{"compound": "Tm2Si2O7", "space_group": "P2_1/c", "method": "ML-r²SCAN", "stabilisation energy of the hole polaron [meV]": 401}
{"compound": "Al0.4375In0.5625As–Al0.25In0.75As heterointerface, (110) orientation, at the in-plane lattice constant of InAs", "method": "ML-HSE06 + spin-orbit coupling", "estimated band gap of In0.5625Al0.4375As [eV]": 0.79}
{"compound": "CrGaCu2F8 (chromium gallium copper fluoride)", "space_group": "C2", "method": "ML-r2SCAN+U and HSE06", "refractive index n": 1.645}
{"compound": "intermetallic WRh5In4", "space_group": "P4/mmm", "method": "ML-r²SCAN", "DOS(EF) [per eV per atom]": 0.504}
{"compound": "Ca(SH)2", "space_group": "Pnnm", "system": "at T = 300 K", "method": "ML-r²SCAN", "heat-capacity-weighted relative anharmonic linewidth (% of phonon frequency)": 5.41}
{"compound": "NbMoSi (niobium molybdenum silicide)", "space_group": "F-43m", "method": "ML-r²SCAN", "magnetization [T]": 0.074}
{"compound": "RhCrO3", "space_group": "R-3", "method": "ML-HSE06", "normal-incidence reflectivity from ε∞": 0.198}
{"compound": "La16C6SN2O3", "space_group": "Fmm2", "method": "ML-r²SCAN", "interband contribution to ε2 at 3 eV": 7.08}